Machine-learning estimates, not calculations

Formula, Space group, Case, Method, Remark, Result
alpha-Al2O3, R-3c, Fe on Al's site next to interstitial H, surrogate DFT-HSE06, -, E_bind (energy cost of separating the pair) for Fe_Al′ + H_i^• ⇌ (Fe_Al–H_i)^× 1.23 eV
HfO2, "Pca21, No. 29", pair made of C incorporated on the Hf sublattice and F incorporated on the O sublattice, ML-DFT-HSE06, -, E_bind (energy cost of separating the pair) for C_Hf′′′′ + F_O^• ⇌ (C_Hf–F_O)′′′ 1.68 eV
GaN, -, pair made of Mn incorporated on the Ga sublattice and Sr incorporated on the Ga sublattice, estimated DFT-HSE06, -, E_bind (energy cost of separating the pair) for EF at the CBM -0.4 eV
beta-Si3N4, -, pair made of the N vacancy and the N vacancy, ML-DFT-HSE06, shallow levels aren't counted, transition level ε(0/-1) measured from the VBM 3.31 eV
wurtzite BeO, -, "interstitial As diffusion, +3 charge state", estimated DFT-r2SCAN, -, migration barrier 1.93 eV
h-BN, "P63/mmc, No. 194", pair made of Ge incorporated on the B sublattice and Zn incorporated on the B sublattice, surrogate DFT-HSE06, -, E_bind (energy cost of separating the pair) for Ge_B^• + Zn_B′ ⇌ (Ge_B–Zn_B)^× 1.13 eV
tetragonal SrTiO3, "I4/mcm, No. 140", pair made of Al incorporated on the Ti sublattice and Be incorporated on the Ti sublattice, estimated DFT-HSE06, -, E_bind (energy cost of separating the pair) for Al_Ti^× + Be_Ti^× ⇌ (Al_Ti–Be_Ti)^× 0.67 eV
MgO, -, pair made of an interstitial Co atom and an interstitial Co atom, ML-predicted DFT-HSE06, -, E_bind (energy cost of separating the pair) for Co_i^•• + Co_i^•• ⇌ (Co_i–Co_i)^•••• -1.3 eV